Values estimated by a neural network for materials that may not exist

- interface between Ni (111) and SrO-ended SrTiO<sub>3</sub> (001) (cubic perovskite type): ML-r²SCAN+rVV10 with HSE06 band edges n-type Schottky barrier height 0.99 eV
- CsBaSb (001) surface [Pnma, #62]: ML-r²SCAN+rVV10 E<sub>vac</sub> − E<sub>VBM</sub> 2.25 eV
- AgIn(WO<sub>4</sub>)<sub>2</sub> (112) surface [C2/m, #12]: ML-r²SCAN surface energy γ 0.61 J m-2
- amorphous Ga59Rh41 oxynitride with 8% N: ML-r²SCAN (remark: a learned potential made the glass) predicted E<sub>gap</sub> (incl. tail states) 2.55 eV
- a-SiO<sub>2</sub>/a-HfO<sub>2</sub> interface with Gd–Ba oxide interlayer (cation ratio 75:25): ML-r²SCAN (remark: a learned potential made the glass; this method failed a lab check; the HfO2 is largely crystalline) ΔV<sub>T</sub> -0.748 V
- amorphous aluminum silicon oxynitride (Al<sub>0.53</sub>Si<sub>0.47</sub>O<sub>1.076</sub>N<sub>0.439</sub>): ML-r²SCAN (remark: a learned potential made the glass) ΔE<sub>f</sub> -2.41 eV atom⁻¹
- BaSr<sub>2</sub>PtBO<sub>2</sub>N [P4/nmm, #129]: ML-r²SCAN+rVV10 formation energy from the elements -2.07 eV atom⁻¹
- antimonene monolayer contacted by Ti (10-11): ML-r²SCAN+rVV10 with HSE06 band edges (remark: this method failed a lab check) n-type Schottky barrier height 1.03 eV
- C in Al at 900 K: ML-r²SCAN segregation free energy at grain boundaries (ΔF<sub>seg</sub>) -0.45 eV
- SnZn<sub>2</sub>O<sub>3</sub> [Immm, #71]: ML-r²SCAN Tr(κ<sub>L</sub>)/3 of the isotopically pure material at 300 K (BTE, r2SCAN functional) 3.4 W m-1 K-1
- Nb(110) on Sc2Si2O7(110) (thortveitite structure): ML-r²SCAN+rVV10 with HSE06 band edges n-type Schottky barrier height 1.55 eV
- Ba<sub>3</sub>GaSb<sub>2</sub>O<sub>9</sub> [P-3m1, #164]: ML-r²SCAN predicted energy band gap 0.00 eV
- Nb<sub>4</sub>O<sub>5</sub> (100)/GeSe (100) interface: ML-r²SCAN+rVV10 with HSE06 band edges (remark: this method failed a lab check) n-type Schottky barrier height 0.40 eV
- ZrSi<sub>2</sub> (zirconium disilicide) [P6/mmm, #191], Si–Zr exchange defect, charge: 0: ML-r²SCAN site-exchange energy for two neighboring atoms 3.84 eV
- Si<sub>4</sub>Se<sub>9</sub> [Pca2<sub>1</sub>, #29], N<sub>Se</sub>, at the chemical potential limit most favorable to the defect: ML-r²SCAN+rVV10 with HSE06 band edges (remark: further charges may be stable) defect formation energy at mid-gap 2.02 eV
- CsSb [P21/c], Cr on Sb's site: ML-r²SCAN+rVV10 with HSE06 band edges (remark: further charges may be stable) (0/-) acceptor level above the valence band 0.96 eV
- Ra<sub>2</sub>PbTiO<sub>6</sub> (211) surface [Fm-3m, #225]: ML-r²SCAN E<sub>vac</sub> − E<sub>VBM</sub> 5.28 eV
- SrMgAg8Bi2 [P-6m2]: ML-r²SCAN formation energy from the elements -0.11 eV atom⁻¹
- FeSc<sub>3</sub>O<sub>6</sub> (111) surface [P1, #1], from the bulk band edges: ML-HSE06 E<sub>vac</sub> − E<sub>VBM</sub> 7.18 eV
- Ca<sub>3</sub>MgSi<sub>4</sub>O<sub>12</sub> [Ia-3, #206]: ML-r²SCAN effective mass of holes 7.7 mₑ
- RhPdAs [P-62m, #189], neutral V<sub>As</sub>, at the As-rich extreme: ML-r²SCAN defect formation enthalpy ΔH<sub>f</sub> 2.48 eV
- BaLi<sub>3</sub>Al<sub>3</sub>As<sub>2</sub>W<sub>2</sub>O<sub>18</sub> [P-1, #2]: ML-HSE06 optical dielectric constant 3.24
- Co6S [P-1], (01-1) surface: ML-r²SCAN electron work function 4.65 eV
- Ag2CuCaF6 [P21/c]: ML-r²SCAN effective mass of holes 15.2 mₑ
- Rb<sub>3</sub>As (rubidium arsenide) [P6<sub>3</sub>cm, #185]: ML-r²SCAN predicted energy band gap 0.29 eV
- KI (110)/DyCl<sub>3</sub> (001) heterointerface: ML-r²SCAN+rVV10 with HSE06 band edges (remark: 4f levels left out) VBM of the film relative to the substrate 2.34 eV
- 4H-SiC (0001) contacted by MgY: ML-r²SCAN interfacial energy γ 0.94 J m-2
- SbTe<sub>2</sub>S<sub>6</sub> [C2/m, #12]: ML-vdW-DF-cx predicted energy band gap 0.00 eV
- LaMn<sub>2</sub>FeN<sub>3</sub> [Cm, #8]: ML-r²SCAN K<sub>0</sub> 122 GPa
- solid solution of nitrogen in ruthenium at a temperature of 750 K: ML-r²SCAN segregation free energy at grain boundaries (ΔF<sub>seg</sub>) -1.11 eV
- Lu<sub>2</sub>Au<sub>2</sub>Hf [P4/mbm, #127]: ML-r²SCAN plasma frequency ω<sub>p</sub> 3.09 eV
- Au<sub>6</sub>SnGe (001) surface [Pmm2, #25]: ML-RPBE adsorption energy of CO calculated with the RPBE functional -0.07 eV